- Cu2 Hf1 Sn2 (space group C2/m): ML-r2SCAN vibrational Helmholtz energy A_vib at 50 K 23.0 meV per atom
- Ag1 Se3 Sr1 Y1 (space group P21/m): ML-r2SCAN+rVV10 vibrational Helmholtz energy A_vib at 50 K 21.6 meV per atom
- BAl (space group Pm-3m): ML-r2SCAN vibrational Helmholtz energy A_vib at 50 K 77.4 meV per atom
- Mn1 Na2 Se2 (space group Ibam): ML-r2SCAN+rVV10 vibrational Helmholtz energy A_vib at 50 K 25.1 meV per atom
- Nd1 Te2 Tl1 (space group R-3m): ML-r2SCAN+rVV10 vibrational Helmholtz energy A_vib at 50 K 12.6 meV per atom
- N13 Na3 Ra4 Zr7 (space group P21): ML-r2SCAN vibrational Helmholtz energy A_vib at 50 K 55.0 meV per atom
- Cr(HSiO3)(SiO3) (space group Cc): ML-r2SCAN+rVV10 vibrational Helmholtz energy A_vib at 50 K 117.4 meV per atom
- MgSnP2 (space group P41212): ML-r2SCAN+rVV10 vibrational Helmholtz energy A_vib at 50 K 42.3 meV per atom